Formula & Space group & System & Method & Remark & Result \\
\hline
Au (gold) & - & isolated Ti solute atom & ML-r²SCAN & - & enthalpy of solution from the pure element -1.16 eV \\
MgGaGe2O4 & P4mm & - & ML-r²SCAN & - & plasma frequency 4.44 eV \\
a-Zr$_{0.62}$Si$_{0.25}$In$_{0.13}$ & - & - & ML-r²SCAN with HSE06's shift & a learned potential made the glass; this method failed a lab check & predicted Tauc gap 2.69 eV \\
Ca$_{2}$Si (dicalcium silicide) & Pnma & point defect Si$_\text{i}$ & ML-HSE & further charges may be stable & (0/1-) level relative to the valence band maximum 0.53 eV \\
AuPt$_{2}$TaTe$_{4}$ & P-42m & - & ML-r²SCAN & - & E$_{form}$ -0.33 eV/atom \\
Ca3PbSe4 & I4/mmm & - & ML-r²SCAN and r²SCAN+rVV10 & - & high-frequency dielectric constant ε$_{∞}$ 7.32 \\
1L-HfSe$_{2}$ supported on Pd (110) & - & - & ML-r²SCAN+rVV10 & - & work of separation without relaxation 1.41 J/m2 \\
hexagonal BN (0001)/Sr$_{3}$Sn$_{2}$O$_{7}$ (100) heterointerface & - & - & ML-r²SCAN+rVV10 with HSE06 band edges & - & hole barrier from BN into Sr$_{3}$Sn$_{2}$O$_{7}$ -1.19 eV \\
BeHf on amorphous Al2O3 with 2 O/nm² between them & - & - & ML-r²SCAN & a learned potential made the glass & ideal work of separation with unrelaxed surfaces 3.33 J/m2 \\
H$_{11}$Mg$_{5}$Rb & P-42$_{1}$m & - & ML-HSE & - & predicted band gap E$_{g}$ 4.05 eV \\
amorphous Al0.6B0.4O1.09N0.27 on GaN & - & - & ML-r²SCAN with hybrid band edges & a learned potential made the glass; this method failed a lab check & electron tunneling barrier 3.19 eV \\
melt-quenched amorphous Ti$_{0.59}$Si$_{0.26}$Al$_{0.15}$O$_{x}$ & - & - & ML-r²SCAN with HSE06's shift & a learned potential made the glass; this method failed a lab check & predicted Tauc gap 4.26 eV \\
junction between Hg$_{0.3125}$Cd$_{0.3125}$Mg$_{0.375}$Se and In$_{x}$Ga$_{1-x}$As (x = 0.5) on AlSb(001) & - & - & ML-HSE06 + spin-orbit coupling & this method failed a lab check & hole barrier from Hg$_{0.3125}$Cd$_{0.3125}$Mg$_{0.375}$Se into In$_{0.5}$Ga$_{0.5}$As -0.92 eV \\
Pb$_{2}$ZrTiO$_{6}$ (100) [perovskite (110)]/cubic ZnS (110) heterointerface & - & - & ML-r²SCAN+rVV10 with HSE06 band edges & - & hole barrier from Pb$_{2}$ZrTiO$_{6}$ into ZnS -0.92 eV \\
melt-quenched amorphous Ge$_{0.46}$Se$_{0.31}$Te$_{0.15}$S$_{0.08}$ & - & - & ML-r²SCAN+rVV10 & a learned potential made the glass & ΔE$_{form}$ -0.08 eV/atom \\
Ga$_{3}$Sn$_{4}$ (11-1) surface & C2/m & - & ML-r²SCAN & - & work function 4.25 eV \\